Surrogate-model predictions

crystal; method; work of separation [J m⁻²]
orthorhombic ZrSi(010)/fcc Ag(110) junction; ML-r2SCAN+rVV10; 2
cubic LuRh2(110)/cubic La(110) junction; ML-r2SCAN+rVV10; 3.5